K2SO4 in Fddd, Sn on O's site, in the growth that favours it most
functional: ML-r2SCAN with HSE06 band edges
remark: further charges may be stable
defect formation energy at mid-gap: 4.07 eV

BaNbSbO6 in P-31c, Tm on Sb's site, in the growth that favours it most
functional: ML-r2SCAN with HSE06 band edges
remark: further charges may be stable
defect formation energy at mid-gap: 2.62 eV